a-Ta0.58Y0.29Al0.13O2.08 by ML-r2SCAN+rVV10 (remark: a learned potential made the glass) → formation energy per atom -3.30 eV per atom